| crystal | symmetry | theory | estimated band gap [eV] |
|---|---|---|---|
| orthorhombic MgCuAsO5H | P2_12_12_1 | ML-HSE | 3.99 |